# A fitted model's guesses (not first-principles results)

[ML-r2SCAN+rVV10] Sr4Er2Ag3Bi3Te9Se4 (Pnma): energy distance from the lowest conduction band to the next = 0.00 eV
[ML-r2SCAN] Ba2LaLuO6 (C2/m): energy distance from the lowest conduction band to the next = 0.67 eV
[ML-r2SCAN] RbAs4F13 (I-4): energy distance from the lowest conduction band to the next = 0.18 eV
[ML-r2SCAN] YScRhS4O (P-1): energy distance from the lowest conduction band to the next = 0.33 eV
[ML-r2SCAN] Ra2(ClO3)(OH)3 (P-62m): energy distance from the lowest conduction band to the next = 1.04 eV
[ML-r2SCAN+rVV10] Cs6Cd2O5 (Cm): energy distance from the lowest conduction band to the next = 1.00 eV
[ML-r2SCAN+rVV10] As2Pt4Au4S17 (P-1): energy distance from the lowest conduction band to the next = 0.24 eV
[ML-r2SCAN+rVV10] RaSnSe2 (Cm): energy distance from the lowest conduction band to the next = 0.64 eV
[ML-r2SCAN] CaY2O4 (Pnma): energy distance from the lowest conduction band to the next = 0.32 eV
[ML-r2SCAN+rVV10] ThP2O6F2 (P-3m1): energy distance from the lowest conduction band to the next = 0.12 eV
[ML-r2SCAN+rVV10] RbTl2YCl6 (P21/c): energy distance from the lowest conduction band to the next = 0.03 eV
[ML-r2SCAN] AgPdAuO4 (Imma): energy distance from the lowest conduction band to the next = 0.24 eV
[ML-r2SCAN+rVV10] RbK2NaI4 (P2/m): energy distance from the lowest conduction band to the next = 0.97 eV
[ML-r2SCAN+rVV10] Rb3Y3HfS8 (P1): energy distance from the lowest conduction band to the next = 0.24 eV
[ML-r2SCAN+rVV10] BAsO3Se (P-1): energy distance from the lowest conduction band to the next = 0.35 eV
[ML-r2SCAN] PbAg3F7 (Cm): energy distance from the lowest conduction band to the next = 3.41 eV